# Values estimated by a neural network for real and hypothetical materials (not first-principles results)

[ML-r2SCAN] CaZn3Si (Imma, no. 74), paired Si-on-Ca and Ca-on-Si antisites, charge: 0: site-exchange energy for two neighboring atoms = 3.1 eV
[ML-r2SCAN+U] Ba3Ni2O5 (P4/nmm, no. 129), paired Ba-on-Ni and Ni-on-Ba antisites, charge: 0: site-exchange energy for two neighboring atoms = 3.9 eV
[ML-r2SCAN] TiSn2B3RhC (P6_3/m, no. 176), paired Rh-on-Ti and Ti-on-Rh antisites, charge: 0: site-exchange energy for two neighboring atoms = 2.3 eV
[ML-r2SCAN] TlNbO4 (Pnna, no. 52), paired Tl-on-Nb and Nb-on-Tl antisites, charge: 0: site-exchange energy for two neighboring atoms = 1.5 eV